Estimated by a model fitted to DFT

Within ML-estimated r²SCAN+rVV10, a L12 NbRh3 (110)/orthorhombic Sb2S3 (101) stack (remark: this method failed a lab check: work of separation) is found to have a W_sep of 2.59 J m⁻². Within ML-estimated r²SCAN+rVV10, P63/mmc Pt2Si3(0001) on Pm-3m LiTl(110) is found to have a W_sep of 1.91 J m⁻². Within ML-estimated r²SCAN+rVV10, a hexagonal MgB2 (10-11)/cubic Cu3TaS4 (110) stack (remark: this method failed a lab check: work of separation) is found to have a W_sep of 1.18 J m⁻². a hexagonal ZnO (0001)A/cubic BAs (111)A stack was studied in ML-estimated r²SCAN+rVV10, where its W_sep equals 3.17 J m⁻².